Q: What does ML-r2SCAN+rVV10 with HSE06 band edges give for Cr (110) on a CaCO₃ (101̄4) substrate?
A: The n-type Schottky barrier is 2.9 eV.